Surrogate-model predictions

At the surrogate r2SCAN+rVV10 level, a CsCl-type NdHg(100)/cubic YB$_{12}$(100) junction shows a work of separation of 3.34 J/m².

At the surrogate r2SCAN+rVV10 level, a tetragonal CuAu(110)/tetragonal Ti$_{5}$Se$_{4}$(110) junction shows a work of separation of 1.42 J/m².

According to surrogate r2SCAN+rVV10, Pm-3m YAg(110) on P-1 In4Sn3O12(001) (remark: this method failed a lab check: work of separation) has a work of separation of 3.43 J/m².

At the surrogate r2SCAN+rVV10 level, a monoclinic TaSb$_{2}$(001)/β′-NbRu(101) junction shows a work of separation of 3.81 J/m².

According to surrogate r2SCAN+rVV10, I4/mcm W5Si3(101) on Cmcm YGe(001) has a work of separation of 2.82 J/m².

According to surrogate r2SCAN+rVV10, a monoclinic ZnV$_{2}$O$_{6}$(001)/rhombohedral AlF$_{3}$(01$\bar{1}$2) junction has a work of separation of 0.73 J/m².

At the surrogate r2SCAN+rVV10 level, a hexagonal Ni$_{3}$N(0001)/cubic GaAs(111)B junction (remark: this method failed a lab check: work of separation) shows a work of separation of 2.87 J/m².

At the surrogate r2SCAN+rVV10 level, a trigonal Sb$_{2}$Te(0001)/hexagonal CdS(0001)A junction (remark: this method failed a lab check: work of separation) shows a work of separation of 0.27 J/m².